Machine-learning estimates, not calculations

ZnO (P63mc), Cu interstitial [+2], wurtzite by ML-estimated r2SCAN → migration barrier 0.54 eV
β-Si3N4, extra Li atom between lattice sites in the first coordination shell of substitutional O on the N site by ML-HSE06 → E_B (neutral) 2.9 eV